ML estimates:

ML-r2SCAN gives Rb3Am(PO4)2 (No. 164) a bulk elastic modulus of 51 GPa.

ML-r2SCAN+rVV10 predicts that Cs4KCuSb2 (cesium potassium copper antimonide) (No. 166) has an effective hole mass of 1.3 m₀.

ML-r2SCAN gives a neutral oxygen vacancy (V_O) in SnZr2O6 (tin zirconium oxide) (No. 60) (O-rich conditions) a formation enthalpy of 4.7 eV.

ML-r2SCAN gives Al8V3Si2HN2 (No. 194) a bulk elastic modulus of 145 GPa.

ML-r2SCAN predicts that tantala (Ta2O5) (No. 12) (at 300 kelvin) has a monoisotopic lattice thermal conductivity of 10 W/(m·K).

ML-r2SCAN predicts that intermetallic In2Sn9Al (No. 123) has a formation energy of 0.2 eV per atom.

ML-r2SCAN gives Zr2CuAs (P21/m) a shear modulus G of 80 GPa.

ML-HSE06 + spin-orbit coupling gives AlSb/In0.8125Al0.1875As0.875Sb0.125 on InP(110) (remark: this method failed a lab check) a valence band lineup (AlSb measured from In0.8125Al0.1875As0.875Sb0.125) of 0.3 eV.

ML-r2SCAN+rVV10 with HSE06 band edges gives P21/c Ba3As14(001) on P63/mmc CaIn2P2(0001) a valence band lineup (Ba3As14 measured from CaIn2P2) of -1.0 eV.

ML-r2SCAN gives the (210) surface of WZnB (P42/nmc) an electron work function of 4.6 eV.

ML-r2SCAN gives TlC4N4H2 (No. 15) an electron band mass of 4 m₀.

ML-r2SCAN predicts that CaIr2Sn2 (P4/nmm) has a predicted electronic band gap of 0.0 eV.

ML-r2SCAN predicts that the (311) surface of TiMn2Co (F-43m) has a specific surface energy of 2.2 J/m^2.

ML-r2SCAN gives In in Cu at 750 K a segregation free energy at grain boundaries (ΔF_seg) of -0.5 eV.

ML-r2SCAN+rVV10 gives ZnO-In2O3-GeO2-Ga2O3 glass (15.3 mol% In2O3, 15.3 mol% GeO2 and 2.4 mol% Ga2O3, balance ZnO) (remark: a learned potential made the glass) a density ρ of 5.8 g/cm³.

ML-r2SCAN predicts that NiCo2 (Pnma) (remark: without LO-TO splitting) has a maximum zone-center phonon frequency (no LO-TO splitting) of 290 cm⁻¹.